A fitted model's guesses for materials that may not exist (not calculations):

With ML-HSE06+SOC, we obtain for the InP/In₀.₀₆₂₅Al₀.₃₇₅Ga₀.₅₆₂₅As heterojunction (substrate: GaAs(001)) a predicted band gap of InP of 1.42 eV.
Calculations on Rb₂Mg₂Te₃ in Pnma with ML-r2SCAN+rVV10 yield a m*_DOS (electrons) of 0.254 m0.
With ML-r²SCAN, we obtain for Y₂MnGa in P2₁/m a total magnetic moment per atom of 0.003 μB per atom.
Calculations on HfCuBe5 in P4/mmm with ML-r²SCAN yield a C44 of 124.0 GPa.
With ML-r²SCAN, we obtain for a neutral Hf vacancy in HfCoZn2 in P4/mmm (Hf-rich) an unrelaxed defect formation energy of 2.83 eV.
With ML-r²SCAN, we obtain for CaPd₃In₂ in P6/mmm a bulk modulus (K) of 96 GPa.
With ML-r²SCAN, we obtain for Hf3MgAg2 in P4/mmm a real permittivity ε′ at 633 nm of -4.2.
With ML-r²SCAN, we obtain for TiMgNiZn in F-43m a root-mean-square Fermi velocity of 3.20 ×10⁵ m/s.
With ML-r²SCAN, we obtain for Cu₂ZnAl in P4/mmm an E_coh per atom of 3.39 eV/atom.
With ML-r2SCAN+rVV10, we obtain for K₄Li₃P₃Au₂ in Cmcm (at 300 kelvin) a percentage of lattice thermal conductivity from wave-like tunnelling of 13.4.
Calculations on La₂RhAu in Amm2 with ML-r²SCAN yield a bulk resistivity × electron mean free path of 15.1 ×10⁻¹⁶ Ω m².
Calculations on AgTaGa₆ in P4/mmm with ML-r²SCAN yield a total DOS at the Fermi energy of 0.294 per eV per atom.